Machine-learning estimates for real and hypothetical materials (not first-principles results).

ML-r2SCAN meta-GGA predicts that Li3BS4 (Pmn2_1, no. 31) has a heat of formation of -0.97 eV/atom.
ML-r2SCAN meta-GGA predicts that La4ZrZn5 (P4/mmm, no. 123) has a heat of formation of -0.29 eV/atom.
ML-r2SCAN+rVV10 predicts that a C2/c Ba2ZnO3(001)/Fd-3m Si(100) stack (remark: this method failed a lab check) has a work of separation W_sep of 1.66 J/m².
ML-r2SCAN meta-GGA predicts that CaNbVO6 (P-1, no. 2) has a CBM effective mass of 11.4 m_0.
ML-r2SCAN+rVV10 predicts that KSbS2 (C2/c) has a bulk modulus K of 20.6 GPa.
ML-r2SCAN meta-GGA predicts that Sr2InNbO6 (P2_1/c, no. 14) has a hole eff. mass of 3.6 m_0.
ML-r2SCAN meta-GGA predicts that Nb12Ga3Zn (Pmmm, no. 47) has a free-carrier plasma frequency of 3.48 eV.
ML-HSE06 hybrid DFT gives yttrium nickelate (YNiO3) (P-1, no. 2) an estimated VBM–CBM gap of 1.98 eV.
ML-r2SCAN+rVV10 gives C20H22AuF6N2O6Sb (P-1) a CBM effective mass of 7.3 m_0.
ML-r2SCAN meta-GGA predicts that Y2Hf3Sc2C8 (P-31m, no. 162) has a heat of formation of -0.57 eV/atom.
ML-r2SCAN+rVV10 predicts that W(110) on Sr-ended SrMoO3(001) (cubic perovskite structure) (remark: this method failed a lab check) has a work of separation W_sep of 1.46 J/m².
ML-r2SCAN with HSE06's shift gives amorphous Si-Sr-Al-O (cation ratio Si:Sr:Al = 57:35:8) (remark: a learned potential made the glass; this method failed a lab check) an estimated Eg (Tauc) of 6.20 eV.